Rough figures, taken from calculations and perturbed at random

{"formula": "monoclinic HfO2", "sg": "P21/c", "case": "vacancy of Hf next to interstitial H", "xc": "approximate HSE06", "remark": "the host may rearrange around v_Hf–H_i(0)", "ε(0/-1) referenced to the valence band edge [eV]": 1.94}
{"formula": "monoclinic ZrO2", "case": "substitutional Ge on the Zr site paired with Ta on the Zr sublattice at nearest-neighbour distance", "xc": "approximate HSE06", "neutral binding energy [eV]": 0.56}
{"formula": "theta-Al2O3", "sg": "C2/m", "case": "vacancy of Al next to interstitial H", "xc": "approximate HSE06", "(-1/-2) level measured from the valence band maximum [eV]": 1.5}
{"formula": "4H-SiC", "case": "Mg_Si-P_Si complex", "xc": "approximate HSE06", "thermodynamic charge transition level (0/-1) from the valence band [eV]": 0.64}
{"formula": "HfZrO4", "sg": "Pc", "case": "complex of yttrium replacing a hafnium atom and an Y_Zr substitution, an ordered alloy", "xc": "approximate HSE06", "binding energy of the 0 complex [eV]": 0.73}